Rough figures, taken from calculations and perturbed at random.

Method: approximate r2SCAN (VASP, relaxed, k points: 4, spin orbit: False); property: energy of segregation from the bulk; structure: the sulfur interstitial at site 3 (1 Hf and 5 Si neighbours) in an amorphous Hf0.50Si0.50 contact layer on silicon (sample 4); value: -2.93 eV.
For the (C(O)–Nb(Hf)) defect complex in m-hafnia (remark: C_O–Nb_Hf(+5) may not be converged), approximate HSE06 gives the metastable (+6/+5) charge transition level below the CBM as 4.28 eV.
Within approximate HSE06, the metastable (+1/0) charge transition level below the CBM for the (Zn(Ga)–Va(N)) defect complex in wurtzite gallium(III) nitride comes to 2.6 eV.
We report the approximate r²SCAN impurity transfer energy from bulk GaAs to bulk AlAs for Sc incorporated on Al or Ga sites at the AlAs/GaAs(001) heterojunction interface (1.56×10¹⁴ cm⁻²) as -0.1 eV.
The approximate r2SCAN (VASP, unrelaxed, k points: 4) electron SBH shift for the phosphorus interstitial at site 2 (3 Ti and 5 Si neighbours) in an amorphous Ti0.50Si0.50 contact layer on silicon (sample 23) is 0.0 eV.
